Surrogate-model predictions

## InP [F-43m], H_i, q = -1, zinc-blende
ML-estimated r2SCAN results
migration barrier: 1.09 eV